Machine-learning estimates, not calculations

compound, symmetry, case, theory, result
ferroelectric orthorhombic HfO2, -, complex of a Se substitutional on O and a Ti substitutional on Hf, surrogate DFT-HSE06, binding energy (positive if they attract) (between neutral defects) 0.79 eV
bixbyite In2O3, -, complex of a Cl substitutional on O and a Se substitutional on O, estimated DFT-HSE06, binding energy (positive if they attract) (Cl_O(+1) + Se_O(0) → Cl_O–Se_O(+1)) 0.09 eV
InGaZnO4, P2/m, "complex of a Sr substitutional on Zn and a W substitutional on In, ordered alloy structure", estimated DFT-HSE06, binding energy (positive if they attract) (Sr_Zn(0) + W_In(+3) → Sr_Zn–W_In(+3)) 0.15 eV
β-Ga2O3, C2/m, complex of a Zr substitutional on Ga and a N interstitial defect, ML-DFT-HSE06, binding energy (positive if they attract) (Zr_Ga(+1) + N_i(+2) → Zr_Ga–N_i(+3)) -0.98 eV
monoclinic ZrO2, P21/c, As on O's site next to Ca on Zr's site, ML-DFT-HSE06, binding energy (positive if they attract) (As_O(+5) + Ca_Zr(-2) → As_O–Ca_Zr(+3)) 2.82 eV
α-Al2O3, R-3c, Si on O's site next to interstitial H, estimated DFT-HSE06, binding energy (positive if they attract) (Si_O(0) + H_i(+1) → Si_O–H_i(+1)) 1.31 eV
zinc-blende ZnS, -, complex of an Al substitutional on Zn and an In substitutional on Zn, ML-predicted DFT-HSE06, binding energy (positive if they attract) (Fermi level at mid-gap) -0.33 eV
2H-WS2, P63/mmc, Mo on W's site next to Se on S's site, estimated DFT-HSE06, binding energy (positive if they attract) (between neutral defects) -0.1 eV
wurtzite AlN, P63mc, vacancy of N next to interstitial Cl, ML-estimated DFT-HSE06, binding energy (positive if they attract) (v_N(0) + Cl_i(-1) → v_N–Cl_i(-1)) 1.81 eV
A-La2O3, -, complex of an As substitutional on O and a N substitutional on O, ML-predicted DFT-HSE06, binding energy (positive if they attract) (Fermi level at mid-gap) 1.03 eV
α-quartz SiO2, P3221, C on O's site next to Ca on Si's site, estimated DFT-HSE06, binding energy (positive if they attract) (Fermi level at mid-gap) 2.52 eV
2H-MoS2, -, complex of a Sn substitutional on Mo and a Mn interstitial defect, surrogate DFT-HSE06, binding energy (positive if they attract) (Sn_Mo(-2) + Mn_i(+2) → Sn_Mo–Mn_i(0)) 1.99 eV